Mo(Sb) alloy at 650 K by ML-r2SCAN meta-GGA → Gibbs free energy of grain boundary segregation -1.12 eV
Ga0.56Si0.27Zn0.17O1.55 glass by ML-r2SCAN+rVV10 (remark: a learned potential made the glass) → Young's modulus E 89 GPa
Ca2(NO3)(OH)3 (10-12) surface in P-62m, from the bulk band edges by ML-HSE06 hybrid DFT → ionisation energy 7.32 eV
RhSi on ZnSe(110) by ML-r2SCAN meta-GGA → interfacial energy 1.60 J/m2
Al0.72Si0.17Hf0.11O1.64 glass by ML-r2SCAN+rVV10 (remark: a learned potential made the glass) → formation energy per atom (E_form) -3.23 eV per atom
K3Ag2 in C2/c by ML-r2SCAN meta-GGA → formation enthalpy 0.06 eV per atom
cubic ThN(100)/SiO2(001) [I-42d] interface by ML-r2SCAN+rVV10 (remark: this method failed a lab check) → work of separation 2.51 J/m2
AlAu3 in I4/mmm by ML-r2SCAN meta-GGA → modulus of rigidity (G) 26.1 GPa
BiCuW2O8 in P-1, H_{i} by ML-HSE06 hybrid DFT (remark: further charges may be stable) → E(0/1+) - E_VBM 1.56 eV
AgPtRhO4 in Imma, temperature: 300 by ML-r2SCAN+rVV10 → isotopically pure average lattice thermal conductivity at 300 K (r2SCAN, BTE) 7.0 W m-1 K-1
Pd3HfO8 in Pmn21 by ML-r2SCAN meta-GGA → isotopically pure average lattice thermal conductivity at 300 K (r2SCAN, BTE) 23.1 W m-1 K-1
Ni83P17 glass by ML-r2SCAN meta-GGA (remark: a learned potential made the glass; the modulus is about 15% above a fully relaxed glass's) → Young's modulus E 118 GPa
La10Mo2Pb4O25 in P3m1 by ML-r2SCAN meta-GGA (remark: without LO-TO splitting) → maximum zone-center phonon frequency (no LO-TO splitting) 787 cm⁻¹
FeGePt2 (010) surface in Pmmn by ML-RPBE → hydrogen adsorption energy calculated with the RPBE functional -0.25 eV
Y3Ag2Ga (112) surface in P4/mmm by ML-r2SCAN meta-GGA → work function 3.40 eV
Sc12VAl3 in P4/mmm by ML-r2SCAN meta-GGA → bulk modulus B_0 65 GPa
Zn12Cu6IrPt2 (311) surface in F-43m by ML-r2SCAN meta-GGA → work function 4.40 eV
MnNi2Pt3 in Pmmm by ML-r2SCAN meta-GGA → intraband plasma frequency 5.17 eV
C7H6Cl2OS in P212121, neutral V_{O}, O-rich by ML-r2SCAN meta-GGA → formation enthalpy 2.58 eV
Ga(010) on a CaF2(111) substrate by ML-r2SCAN+rVV10 (remark: this method failed a lab check) → work of separation 0.26 J/m2
SrMgSF2 in P4mm by ML-r2SCAN meta-GGA → electron effective mass 0.44 m_e
Y3AuN (010) surface in Cmcm by ML-r2SCAN meta-GGA → work function 3.45 eV
Zr2Nb4O11F6 (100) surface in C2/m by ML-r2SCAN+rVV10 → ionisation energy 8.59 eV
Y3Rh8Sn in R3m by ML-r2SCAN meta-GGA → formation enthalpy -0.65 eV per atom